ML-r2SCAN+rVV10 predicts that SiPZrON glass (29.5 at.% Si, 5.4 at.% P, 3.9 at.% Zr, 23.3 at.% O and 38 at.% N) (remark: a learned potential made the glass) has a mass density (ρ) of 3.16 g/cc.
ML-r2SCAN+rVV10 predicts that boron yttrium silicon oxide glass (B₀.₅₂Y₀.₂₆Si₀.₂₂O₁.₆₁) (remark: a learned potential made the glass) has a mass density (ρ) of 3.14 g/cc.